Estimated by a model fitted to DFT

ML-estimated r2SCAN+rVV10 gives P6₃/mmc Be(0001) on a R3m GeTe(112̄0) substrate (remark: this method failed a lab check: work of separation) a work of separation of 0.83 J/m².